crystal; functional; remark; per-atom formation energy [eV atom⁻¹]
amorphous Ag0.22Te0.12Se0.55S0.11; ML-r2SCAN+rVV10; a learned potential made the glass; 0.06
amorphous AlBOxNy (Al:B = 72:28, O:N = 61:39); ML-r2SCAN+rVV10; a learned potential made the glass; -2.27
amorphous W46Ti48Si6; ML-r2SCAN meta-GGA; a learned potential made the glass; 0.13
amorphous Ge0.32Te0.35Se0.33; ML-r2SCAN+rVV10; a learned potential made the glass; -0.06
amorphous Ni66Fe28Cu6; ML-r2SCAN meta-GGA; a learned potential made the glass; 0.06
amorphous HfOxNy (O:N = 62:38); ML-r2SCAN+rVV10; a learned potential made the glass; -2.93
amorphous Fe71B19Zr10; ML-r2SCAN meta-GGA; a learned potential made the glass; -0.01
amorphous Al0.69Si0.17Y0.14O1.585; ML-r2SCAN+rVV10; a learned potential made the glass; -3.27
amorphous Ta44Si23Ca21Ge12 oxide; ML-r2SCAN+rVV10; a learned potential made the glass; -2.95
amorphous Ti69Ba31 oxide; ML-r2SCAN+rVV10; a learned potential made the glass; -3.39
amorphous HfMgScOxNy (Hf:Mg:Sc = 88:9:3, O:N = 60:40); ML-r2SCAN+rVV10; a learned potential made the glass; -2.85
amorphous Zn0.63Sn0.32Ti0.05O1.37; ML-r2SCAN+rVV10; a learned potential made the glass; -1.75
amorphous Sn0.37Te0.17S0.46; ML-r2SCAN+rVV10; a learned potential made the glass; -0.25
amorphous Si0.46Sb0.14Se0.4; ML-r2SCAN+rVV10; a learned potential made the glass; -0.12
Co0.75W0.17Al0.08 glass; ML-r2SCAN meta-GGA; a learned potential made the glass; 0.15
amorphous Al59B41 at 1.914 g/cm³; ML-r2SCAN+rVV10; a learned potential made the glass; 0.22
amorphous Se0.9Nb0.1; ML-r2SCAN+rVV10; a learned potential made the glass; -0.09
amorphous Hf97Ta3 oxide; ML-r2SCAN+rVV10; a learned potential made the glass; -3.71
amorphous As0.17Te0.76Se0.07; ML-r2SCAN+rVV10; a learned potential made the glass; 0.12
amorphous SiLaBOxNy (Si:La:B = 65:22:13, O:N = 87:13); ML-r2SCAN+rVV10; a learned potential made the glass; -2.84
amorphous Ga63Zn19Sn12In6 oxide; ML-r2SCAN+rVV10; a learned potential made the glass; -1.89
amorphous La0.97Sr0.03O1.485; ML-r2SCAN+rVV10; a learned potential made the glass; -3.62
amorphous Si–C–H (21 at.% Si, 60 at.% C and 19 at.% H, ρ = 2.321 g/cm³); ML-r2SCAN+rVV10; a learned potential made the glass; 0.35
amorphous Al40Y35Si15B10 oxynitride with 32% N; ML-r2SCAN+rVV10; a learned potential made the glass; -2.71